Surrogate-model predictions

Pt(001) on TiSi-ended Ti5Si3(0001) (Mn5Si3 structure) | ML-r2SCAN+rVV10 (remark: this method has passed no lab check, and failed one on pairs that react) | reversible work per unit area to separate the interface into two free surfaces: 5 J/m²
CuS(0001) on a TaSb$_2$(10$\bar{1}$) substrate | ML-r2SCAN+rVV10 | work per unit area to separate the interface into two free surfaces: 1.12 J/m²
R-3c LaCuO3(11-20) on Fd-3m LuIr2(110) | ML-r2SCAN+rVV10 | work per unit area to separate the interface into two free surfaces: 4.82 J/m²
Yb(111) on a Si$_3$Ge(110) [diamond structure (100)] substrate | ML-r2SCAN+rVV10 (remark: this method failed a lab check: work of separation) | work per unit area to separate the interface into two free surfaces: 2.27 J/m²
Al(111) deposited on V$_2$O$_5$(001) | ML-r2SCAN+rVV10 (remark: this method failed a lab check: a work of adhesion's change between two substrates) | reversible work per unit area to separate the interface into two free surfaces: 2.5 J/m²
Ge$_4$As$_2$Te$_7$(0001) on a Cs$_2$PbCl$_6$(111) substrate | ML-r2SCAN+rVV10 | work per unit area to separate the interface into two free surfaces: 0.24 J/m²
Li$_2$CeP$_2$(0001) on a rhombohedral LaAlO$_3$(0001) substrate | ML-r2SCAN+rVV10 | work per unit area to separate the interface into two free surfaces: 0.86 J/m²
Cs$_2$TeBr$_6$(111) on a SnS(100) substrate | ML-r2SCAN+rVV10 | work per unit area to separate the interface into two free surfaces: 0.25 J/m²
FeCo(110) on a Nb(111) substrate | ML-r2SCAN+rVV10 | work per unit area to separate the interface into two free surfaces: 4.28 J/m²
AlTi$_4$N$_3$(0001) on a MgTiO$_3$(0001) substrate | ML-r2SCAN+rVV10 (remark: this method failed a lab check: work of separation) | work per unit area to separate the interface into two free surfaces: 3 J/m²
ZrSi(010) on a NiSi(111) substrate | ML-r2SCAN+rVV10 | work per unit area to separate the interface into two free surfaces: 3.01 J/m²
MgCu2-type ZrW2(111) grown on orthorhombic perovskite LaCrO3(110) | ML-r2SCAN+rVV10 (remark: this method failed a lab check: work of separation) | work per unit area to separate the interface into two free surfaces: 2.88 J/m²
Pnma TiB(001) on P63/mmc Hf(0001) | ML-r2SCAN+rVV10 | work per unit area to separate the interface into two free surfaces: 4.78 J/m²
Pm-3n Nb3Sn(110) on Cmcm CaPtO3(110) | ML-r2SCAN+rVV10 (remark: this method failed a lab check: work of separation) | work per unit area to separate the interface into two free surfaces: 5.12 J/m²
Ta$_4$AlC$_3$(0001) on a Ta$_5$B$_6$(010) substrate | ML-r2SCAN+rVV10 | work per unit area to separate the interface into two free surfaces: 6.14 J/m²
Os(0001) deposited on AlF$_3$(01$\bar{1}$2) | ML-r2SCAN+rVV10 (remark: this method failed a lab check: a work of adhesion's change between two substrates) | reversible work per unit area to separate the interface into two free surfaces: 0.46 J/m²
PdCu$_3$(110) on a cubic ZnS(100) substrate | ML-r2SCAN+rVV10 (remark: this method failed a lab check: work of separation) | work per unit area to separate the interface into two free surfaces: 1.79 J/m²
LaZn$_5$(11$\bar{2}$1) on a Cu$_3$Al(100) substrate | ML-r2SCAN+rVV10 | work per unit area to separate the interface into two free surfaces: 2.79 J/m²
Ti$_4$O$_5$(101) on a ZrTe$_5$(010) substrate | ML-r2SCAN+rVV10 | work per unit area to separate the interface into two free surfaces: 1.59 J/m²
Ni$_3$Ge(100) on a TaSi$_2$(10$\bar{1}$1) substrate | ML-r2SCAN+rVV10 | work per unit area to separate the interface into two free surfaces: 5.45 J/m²
LiZnP(110) on a ThO$_2$(110) substrate | ML-r2SCAN+rVV10 | work per unit area to separate the interface into two free surfaces: 1.48 J/m²
ZrSe$_3$(001) on a GaSb(110) substrate | ML-r2SCAN+rVV10 | work per unit area to separate the interface into two free surfaces: 0.24 J/m²
TaMoN(001) on a VH$_2$(110) substrate | ML-r2SCAN+rVV10 | work per unit area to separate the interface into two free surfaces: 1.95 J/m²
La$_{10}$Si$_8$O$_3$(10$\bar{1}$0) on a Ta$_2$AlC(0001) substrate | ML-r2SCAN+rVV10 | work per unit area to separate the interface into two free surfaces: 3.24 J/m²